Surrogate-model predictions

orthorhombic Sr₂SnS₄ (100)/tetragonal zirconia (001) by ML-predicted r²SCAN+rVV10 => separation work 0.57 J m-2
tetragonal dititanium nitride (210)/hexagonal La₁₀Si₈O₃ (101̄0) by ML-predicted r²SCAN+rVV10 => separation work 2.62 J m-2
monoclinic Pd₇Se₂ (001)/cubic calcium oxide (100) by ML-predicted r²SCAN+rVV10 (remark: this method failed a lab check: work of separation) => separation work 0.91 J m-2
cubic niobium nitride (100)/orthorhombic scandium monogermanide (111) by ML-predicted r²SCAN+rVV10 => separation work 1.43 J m-2
cubic cobalt (100)/cubic HoTl (111) by ML-predicted r²SCAN+rVV10 => separation work 2.92 J m-2
tetragonal Nb₅Ge₃ (211)/monoclinic niobium diantimonide (201̄) by ML-predicted r²SCAN+rVV10 => separation work 2.43 J m-2
cubic NdMg₂ (110)/orthorhombic scandium monogermanide (001) by ML-predicted r²SCAN+rVV10 => separation work 1.86 J m-2
cubic scandium trialuminide (110)/hexagonal LiPd (101̄0) by ML-predicted r²SCAN+rVV10 => separation work 3.75 J m-2
P21/m ZrTe3(10-1) on Fm-3m LiCl(100) by ML-predicted r²SCAN+rVV10 (remark: this method failed a lab check: work of separation) => separation work 0.25 J m-2
orthorhombic chrome carbide (100)/cubic aluminum arsenide (100) by ML-predicted r²SCAN+rVV10 (remark: this method failed a lab check: work of separation) => separation work 2.96 J m-2
tetragonal hafnium germanate (001)/rhombohedral Ge₄As₂Te₇ (0001) by ML-predicted r²SCAN+rVV10 => separation work 0.43 J m-2
cubic LiGa (110)/orthorhombic zinc chloride (010) by ML-predicted r²SCAN+rVV10 (remark: this method failed a lab check: work of separation) => separation work 1.04 J m-2
cubic vanadium nitride (100)/cubic platinum (111) by ML-predicted r²SCAN+rVV10 => separation work 2.74 J m-2
tetragonal Pt₃Ge (101)/trigonal platinum diselenide (0001) by ML-predicted r²SCAN+rVV10 => separation work 1.16 J m-2
cubic dysprosium dihydride (111)/orthorhombic molybdenum diphosphide (021) by ML-predicted r²SCAN+rVV10 => separation work 2.06 J m-2
tetragonal molybdenum disilicide (001)/monoclinic lutetium niobate (110) by ML-predicted r²SCAN+rVV10 (remark: this method failed a lab check: work of separation) => separation work 1.34 J m-2
tetragonal Na₂HgO₂ (001)/rhombohedral sodium nitrate (101̄1) by ML-predicted r²SCAN+rVV10 => separation work 0.29 J m-2
cubic TiRu (100)/tetragonal SrNb₄O₆ (001) by ML-predicted r²SCAN+rVV10 => separation work 3.56 J m-2
cubic ZrRu (100)/hexagonal titanium (101̄0) by ML-predicted r²SCAN+rVV10 => separation work 5.72 J m-2
P-3m1 PtTe2(0001) on P6/mmm CoSn(0001) by ML-predicted r²SCAN+rVV10 => separation work 1.47 J m-2
orthorhombic Ir₂Si (010)/cubic iridium (100) by ML-predicted r²SCAN+rVV10 => separation work 5.09 J m-2
cubic aluminum (110)/orthorhombic strontium hafnate (101) by ML-predicted r²SCAN+rVV10 (remark: this method failed a lab check: work of separation) => separation work 1.63 J m-2
P4/mmm TiAl(110) on P21/m ZrTe3(001) by ML-predicted r²SCAN+rVV10 => separation work 1.61 J m-2
Mg(0001) on CaWO4(001) (scheelite structure) by ML-predicted r²SCAN+rVV10 (remark: this method failed a lab check: a work of adhesion's change between two substrates) => ideal work of separation (W_sep) 0.52 J m-2
hexagonal niobium diselenide (0001)/cubic iron monosilicide (110) by ML-predicted r²SCAN+rVV10 (remark: this method failed a lab check: work of separation) => separation work 1.13 J m-2
cobalt (0001)/WC-ended ditungsten carbide (110) stack by ML-predicted r²SCAN+rVV10 (remark: this method has passed no lab check, and failed one on pairs that react) => ideal work of separation (W_sep) 4.29 J m-2
Cmcm CaSO4(010) on P4/nmm LiOH(001) by ML-predicted r²SCAN+rVV10 => separation work 0.3 J m-2
monoclinic CuAl (001)/tetragonal BaHfN₂ (001) by ML-predicted r²SCAN+rVV10 (remark: this method failed a lab check: work of separation) => separation work 1.28 J m-2
cubic SrPd₂ (110)/rhombohedral calcium stannate (101̄4) by ML-predicted r²SCAN+rVV10 (remark: this method failed a lab check: work of separation) => separation work 1.63 J m-2
magnesium (0001)/YLF (101) stack by ML-predicted r²SCAN+rVV10 (remark: this method failed a lab check: a work of adhesion's change between two substrates) => ideal work of separation (W_sep) 0.37 J m-2
cubic Mo₃Ge (100)/tetragonal potassium uranate (001) by ML-predicted r²SCAN+rVV10 (remark: this method failed a lab check: work of separation) => separation work 1.18 J m-2
R-3m Bi(0001) on R-3m Ca2AsI(0001) by ML-predicted r²SCAN+rVV10 (remark: this method failed a lab check: work of separation) => separation work 0.23 J m-2